Compound, Space group, Method, Remark, Result
HgAgO2, #53, ML-DFT (r2SCAN), -, hole effective mass 1.5 m_0
SnRbP, #160, an ML model of an optimally tuned hybrid with spin-orbit coupling, -, predicted VBM–CBM gap 1.5 eV
Sc2Ti2CoAg, Pm, ML-DFT (r2SCAN), -, shear elastic modulus 37 GPa
"Si(111)–ScB12 interface, with segregated Sc", -, ML-r²SCAN with HSE06 band edges, this method failed a lab check, φ_Bn 0.3 eV